Estimates, from a fitted model

For each compound: ML-estimated band gap [eV]; ML-estimated Young's modulus [GPa]; ML-estimated Debye temperature [kelvins]
Mg2SiSe4: 3.02 67 280
LiZn(CO3)(OH): 5.42 55 390
Nb2Ge2O7: 2.60 110 410
SrAgB5O9: 3.67 80 430
InGdBa2Te4S: 1.60 44 170
Ba2Ni0.5Zn0.5WO6: 3.31 170 360
AgKAs2: 1.09 32 190
Tl6TeI4: 1.77 21 97
Zn3La3Ge2PO14: 4.86 120 410
Be2.82Mg0.18Al2Si6O18: 8.94 200 800
Cs0.4Rb0.6Cl: 8.13 21 160
Lu2Rb3Br9: 5.27 20 130
Rb3La0.99Pr0.01P2O8: 7.37 65 330
Zn0.8Sr0.2O: 3.34 110 390
NiTlAsO3: 2.36 61 250
CdTmH5: 2.80 77 330
Ag2InKS3: 2.13 36 190
Cs19Hg7Se19H19C4O4: 2.25 17 120
Sr2.7Ca0.3Co2O6: 1.31 140 370
TbCsSiO4: 6.40 90 340
Ni2AlNF4: 3.90 170 540
GeH5CI0.8Br2.2N2: 2.54 15 170
Ti0.16CoH1.84O2: 2.62 90 480
Mg1.67Zn0.33OsS6: 1.29 90 340
I-4 ZnInAlTe4: 1.83 47 200
Ga0.94Sb1.06Te0.15: 0.65 74 250
Hg2SbS1.7Se0.3I3: 2.00 23 120
GaAsBr4: 2.86 17 140
RbTb2CuS3.8Te0.2: 1.83 75 260
Sr3Ag8Ge3TeS12: 1.83 45 210
C2/m Er4TiSe3.75S0.25O4: 0.34 100 280
Mo4InRb3O15: 3.56 40 250